Estimated by a model fitted to DFT

With ML-predicted r²SCAN+rVV10, we obtain for an orthorhombic SrGa2Te4(110)/rhombohedral RbHoO2(0001) stack a work of separation W_sep of 0.55 J m-2.

Calculations on a rhombohedral Ni3S2(10-11)/fcc Pt(111) stack with ML-predicted r²SCAN+rVV10 yield a work of separation W_sep of 2.38 J m-2.

Calculations on a delafossite PtCoO2(01-12)/hexagonal NbN(10-11) stack with ML-predicted r²SCAN+rVV10 yield a work of separation W_sep of 3.64 J m-2.

Calculations on a cubic TiRu(110)/tetragonal PdS(110) stack with ML-predicted r²SCAN+rVV10 (remark: this method failed a lab check: work of separation) yield a work of separation W_sep of 2.85 J m-2.

Calculations on Fd-3m C(100) on Fm-3m MgSe(100) with ML-predicted r²SCAN+rVV10 yield a work of separation W_sep of 1.32 J m-2.

Calculations on a hexagonal WC(10-11)/trigonal Nd2O2Se(01-11) stack with ML-predicted r²SCAN+rVV10 (remark: this method failed a lab check: work of separation) yield a work of separation W_sep of 2.01 J m-2.

Calculations on a tetragonal WB(001)/orthorhombic NiSi(111) stack with ML-predicted r²SCAN+rVV10 yield a work of separation W_sep of 3.63 J m-2.

Calculations on a hexagonal CrSb(10-10)/tetragonal NbTe4(100) stack with ML-predicted r²SCAN+rVV10 yield a work of separation W_sep of 0.51 J m-2.